These calculated values have been blurred a little, so none is exact

- HfO2 (Pca21), Sc on the Hf sublattice immediately neighbouring substitutional Sr on the Hf site: approximate HSE06 fixed-charge binding energy (q = 0) 0.39 eV
- 4H-SiC, one Ga atom in place of a host Si atom next to the As_Si substitutional defect: approximate HSE06 equilibrium binding energy at mid-gap 0.13 eV